Estimates, from a fitted model

ML-estimated elastic constant C11 [GPa]:
rhenium germanide ReGe2, 325
BiI6LiRb2, 24.7
Te1.8Ge5.2Mo3, 196
indium iron sulfide InFeS3, 100
lutetium silicide LuSi, 192
LaSiVS6, 72
Ni0.49Cu0.51 intermetallic, 226
PbTiF6, 77
SrCeCd4 intermetallic, 69
Mo3Sb6.43Te0.57, 185
V0.75W0.25 intermetallic, 277
Ta3NiW intermetallic, 376
InZn2 intermetallic, 90
TlBrO3, 51
iron silicide Fe4Si (#225), 228
cesium gallium iron chloride Cs6GaFeCl11, 27.7